Estimated by a model fitted to DFT

Crystal & Symmetry & System & Functional & Remark & Result \\
\hline
diamond cubic Si & - & Cl–Ni complex ($\mathrm{Cl_{Si}}$–$\mathrm{Ni_{i}}$) & ML-estimated HSE & shallow levels aren't counted & transition level ε(2+/1+) measured from the VBM 0.4 eV \\
monoclinic ZrO2 & P21/c & Se on O's site next to Si on O's site & estimated HSE & shallow levels aren't counted & transition level ε(0/2-) measured from the VBM 3.6 eV \\
hexagonal GaN & - & vacancy–Cl complex ($\mathrm{Vac_{Ga}}$–$\mathrm{Cl_{i}}$) & surrogate HSE & shallow levels aren't counted & transition level ε(1+/0) measured from the VBM 0.93 eV \\
rutile GeO2 & P42/mnm & Ga on Ge's site next to Sn on Ge's site & ML-estimated HSE & shallow levels aren't counted & transition level ε(0/1-) measured from the VBM 0.28 eV \\
anatase TiO2 & I41/amd & Cu on Ti's site next to a vacancy of Ti & ML-HSE & shallow levels aren't counted & transition level ε(1-/2-) measured from the VBM 1.92 eV \\
rhombohedral AlLaO$_{3}$ & R$\bar{3}$c, rhombohedral & Ba–N complex ($\mathrm{Ba_{La}}$–$\mathrm{N_{i}}$) & surrogate HSE & shallow levels aren't counted & transition level ε(0/1-) measured from the VBM 2.46 eV \\
beta-Ga2O3 & C2/m & Ti on Ga's site next to interstitial Fe & surrogate HSE & shallow levels aren't counted & transition level ε(3+/2+) measured from the VBM 1.73 eV \\
h-BN & P6$_{3}$/mmc, hexagonal & Ta–vacancy complex ($\mathrm{Ta_{B}}$–$\mathrm{Vac_{N}}$) & ML-predicted HSE & shallow levels aren't counted & transition level ε(0/1-) measured from the VBM 4.22 eV \\
beta-Si3N4 & P63/m & Hf on Si's site next to Zn on Si's site & ML-HSE & shallow levels aren't counted & transition level ε(1-/2-) measured from the VBM 1.55 eV \\
wurtzite OZn & P6$_{3}$mc, hexagonal & Al–Ti complex ($\mathrm{Al_{Zn}}$–$\mathrm{Ti_{Zn}}$) & surrogate HSE & shallow levels aren't counted & transition level ε(3+/2+) measured from the VBM 1.89 eV \\
rutile O$_{2}$Sn & - & Mg–F complex ($\mathrm{Mg_{Sn}}$–$\mathrm{F_{i}}$) & ML-HSE & shallow levels aren't counted & transition level ε(2-/3-) measured from the VBM 2.27 eV \\
2H-AlN & - & Li–W complex ($\mathrm{Li_{Al}}$–$\mathrm{W_{Al}}$) & estimated HSE & shallow levels aren't counted & transition level ε(0/1-) measured from the VBM 3.46 eV \\